Estimates, from a fitted model

ML-estimated index of refraction
Na2CBr2O3 | 1.6
F2 | 1.4
Eu2H4BrCl | 2.0
Ca4LiMo2N7 | 2.4
GeCN3Cu3 | 2.4
Cs2Pb2Cr3O12 | 2.0
Ge6O11F2 | 1.8
F2H6N2Zn | 1.5
Ag2WSe4 | 2.9
Ca2.91Cd0.09Al2Ge3O12 | 1.8
CdS3Si | 2.3
Ba2B8H2O15 (P-1) | 1.6
SrH4AsO6 | 1.6
CsBe4SbO7 | 1.7
RbSrF3 | 1.4
Cs3AgMnCl6 | 1.7
NaP3ZnGa2O12 | 1.6
NaPrP2H2CO7 | 1.7
Ba3GeBr2F8 | 1.6
Be3Al2Ge6O18 | 1.7
Ag3BiSe3 | 3.7
Mn3Ga2O6 | 2.0
Fe2GeO4F2 | 2.0
Eu2Se4O11 | 1.9
Sm0.85Eu0.15HO (#225) | 2.2
Co2O3 | 2.9
Ca3Ga2Ge3S12 | 2.3
Cs12Fe2Ge5O18 | 1.7
(NH4)2PtBr4 | 1.9
Mg0.0515Sc0.0045Zr0.056Al0.888N | 2.2
RbGaBr4 (R3c) | 1.7
HgC2O2I3 | 2.1